Machine-learning estimates, not calculations

A complex of a Sb atom occupying a Hf site and a Hf vacancy in HfZrO4 (Pc) (an ordered alloy) was studied in ML-HSE06, where its binding energy (positive if they attract) (Sb_Hf(+1) + v_Hf(0) → Sb_Hf–v_Hf(+1)) equals 0.33 eV. N migration by the interstitial mechanism in SnO2 (P42/mnm) (rutile, charge +5) was studied in estimated HSE06, where its rate-limiting migration barrier equals 1.03 eV. Within ML-predicted r2SCAN, vanadium hopping between interstitial positions in GaP (doubly positive) is found to have a migration barrier of 1.48 eV. An extra, interstitial Li atom beside a F interstitial in β-Ga2O3 was studied in ML-predicted HSE06, where its stabilization energy of the pair in F_i(+1) + Li_i(+1) → F_i–Li_i(+2) equals 0 eV. Within ML-predicted HSE06, a complex of Hf substituting for Ga and P occupying one Ga site at nearest-neighbour separation in wurtzite GaN is found to have a binding energy associated with Hf_Ga(+1) + P_Ga(+2) → Hf_Ga–P_Ga(+3) of -0.76 eV. Within ML-predicted HSE, a pair made of F at the O position and vanadium in an interstitial position in monoclinic zirconia (P21/c) (remark: shallow levels aren't counted) is found to have an ε(1+/0) − E_v of 4.46 eV. Bi substituting for Ge next to an extra, interstitial Cr atom in Ge-I was studied in estimated HSE06, where its binding energy (positive if they attract) (Bi_Ge(+1) + Cr_i(0) → Bi_Ge–Cr_i(+1)) equals 0.21 eV. One Nb atom in place of a host Sc atom and Cu at an interstitial site side by side in bixbyite Sc2O3 was studied in ML-predicted HSE06, where its binding energy of the pair in charge state +2 equals 0.15 eV. Within ML-predicted r2SCAN, the -1 state of interstitial Au in ZnO (wurtzite) is found to have a migration enthalpy of 0.95 eV. Within estimated HSE06, mobile interstitial Ca [+2] in rhombohedral LiTaO3 is found to have a migration barrier of 1.85 eV. Within ML-estimated HSE06, the Ga_Si-P_Si complex in c-Si is found to have a pair binding energy for a Fermi level at the conduction band's bottom of 0.78 eV. Within ML-predicted HSE06, the Cr_i-H_i complex in rhombohedral LaAlO3 is found to have a binding energy for all-neutral constituents of 1.85 eV.